Estimates from a network trained on simulations for real and hypothetical materials.

When the CuAu (101)–N-terminated Ti3AlN (001) (antiperovskite type) interface is calculated with ML-r2SCAN+rVV10 (remark: this method failed a lab check), the contact angle is 18 degrees. When the TiN (001)–Li2O (110) (antifluorite type) interface is calculated with ML-r2SCAN+rVV10 (remark: this method failed a lab check), the contact angle is 115 degrees. When the AgMg (110)–TiN (001) (rock salt type) interface is calculated with ML-r2SCAN+rVV10 (remark: this method failed a lab check), the contact angle is 77 degrees. We ran ML-r2SCAN+rVV10 on the Mg (0001)–BN (110) (zinc blende structure) interface (remark: this method failed a lab check) and found that its contact angle is 73 degrees. When the TiN (001)–SiC (11−20) (4H structure) interface is calculated with ML-r2SCAN+rVV10 (remark: this method failed a lab check), the contact angle is 84 degrees. We ran ML-r2SCAN+rVV10 on the La (111)–WSi2 (101) (molybdenum disilicide type) interface (remark: this method failed a lab check) and found that its contact angle is 0 degrees. We ran ML-r2SCAN+rVV10 on the Os (0001)–W-terminated WC (0001) (tungsten carbide type) interface (remark: this method failed a lab check) and found that its contact angle is 45 degrees. We ran ML-r2SCAN+rVV10 on TiN(001) on SrO-ended SrTiO3(001) (cubic perovskite structure) (remark: this method failed a lab check) and found that its contact angle is 124 degrees. When the W (110)–SnO2 (110) (rutile type) interface is calculated with ML-r2SCAN+rVV10 (remark: this method failed a lab check), the contact angle is 110 degrees. When In(101) on K-ended KMgF3(001) (cubic perovskite structure) is calculated with ML-r2SCAN+rVV10 (remark: this method failed a lab check), the contact angle is 119 degrees. We ran ML-r2SCAN+rVV10 on the CoAl (110)–KBr (001) (rock salt type) interface (remark: this method failed a lab check) and found that its contact angle is 151 degrees. When the TiN (001)–N-terminated MoN (11−20) (δ-MoN type) interface is calculated with ML-r2SCAN+rVV10 (remark: this method failed a lab check), the contact angle is 98 degrees. When Cu(001) on HfGeO4(112) (scheelite structure) is calculated with ML-r2SCAN+rVV10 (remark: this method failed a lab check), the contact angle is 99 degrees. When the CuAu (101)–HfGeO4 (112) (scheelite type) interface is calculated with ML-r2SCAN+rVV10 (remark: this method failed a lab check), the contact angle is 93 degrees. When the Ir (111)–YF3 (001) (β-YF3 type) interface is calculated with ML-r2SCAN+rVV10 (remark: this method failed a lab check), the contact angle is 139 degrees. We ran ML-r2SCAN+rVV10 on the Ir (111)–SiC (110) (zinc blende structure) interface (remark: this method failed a lab check) and found that its contact angle is 68 degrees. When the Al (111)–ZrN (001) (rock salt type) interface is calculated with ML-r2SCAN+rVV10 (remark: this method failed a lab check), the contact angle is 42 degrees. When the Bi (0001)–Al-terminated LiAlO2 (101) (γ-LiAlO2 type) interface is calculated with ML-r2SCAN+rVV10 (remark: this method failed a lab check), the contact angle is 76 degrees. We ran ML-r2SCAN+rVV10 on the Cu3Au (111)–PbF2 (111) (fluorite type) interface (remark: this method failed a lab check) and found that its contact angle is 127 degrees. When the Bi (0001)–Ta2B (101) (CuAl2 type) interface is calculated with ML-r2SCAN+rVV10 (remark: this method failed a lab check), the contact angle is 0 degrees. When the Ca (111)–K-terminated KMgF3 (001) (cubic perovskite type) interface is calculated with ML-r2SCAN+rVV10 (remark: this method failed a lab check), the contact angle is 117 degrees. When the Na (110)–TiC (110) (rock salt type) interface is calculated with ML-r2SCAN+rVV10 (remark: this method failed a lab check), the contact angle is 0 degrees. We ran ML-r2SCAN+rVV10 on the Ti (0001)–ZrO2 (111) (baddeleyite structure) interface (remark: this method failed a lab check) and found that its contact angle is 83 degrees. We ran ML-r2SCAN+rVV10 on the Tl (0001)–Pd-terminated PdCoO2 (0001) (delafossite type) interface (remark: this method failed a lab check) and found that its contact angle is 0 degrees.